Approximate values from a learned model (not calculations).

At the ML-r2SCAN+rVV10 level, CuNbF8 (No. 2) shows a mh* of 13.7 m_e.

At the ML-DFT (r2SCAN) level, Ca3Al2N4 (P63/mmc) shows a mh* of 1.02 m_e.

According to ML-HSE06 with spin-orbit coupling where it matters, averaged at 300 K, over all directions, AgZnMgAlTe4 (No. 82) has a HSE06 mean hole effective mass mh* of 0.63 m_e.

At the ML-r2SCAN+rVV10 level, C5H8LiNO4 (No. 1) shows a mh* of 6.8 m_e.

According to ML-r2SCAN+U, SrMn2O4 (Pbcm) has a mh* of 6.6 m_e.

According to ML-r2SCAN+U, K2CaZr2O6 (No. 12) has a mh* of 3.23 m_e.

At the ML-r2SCAN+rVV10 level, CsBiGeSeS2 (C2/m) shows a mh* of 1.36 m_e.

At the ML-DFT (r2SCAN) level, Ba21OSe6S8F12 (No. 8) shows a mh* of 4.3 m_e.

At the ML-r2SCAN+rVV10 level, ordered SrZnSe0.8S1.2 (No. 156) shows a mh* of 0.90 m_e.

At the ML-r2SCAN+rVV10 level, RbLiSrO2 (No. 12) shows a mh* of 5.6 m_e.

At the ML-DFT (r2SCAN) level, GdSb2O5N (No. 1) shows a mh* of 2.92 m_e.

According to ML-r2SCAN+rVV10, Cs2Pd3US6 (No. 14) has a mh* of 6.6 m_e.